K3Rb3Se2O8F2 [C2/m] | ML-r²SCAN | total (electronic + ionic) dielectric constant 7.0
crystalline RhCuN2/amorphous Al2O3 | ML-r²SCAN (remark: a learned potential made the glass) | unrelaxed W_sep 1.31 J/m^2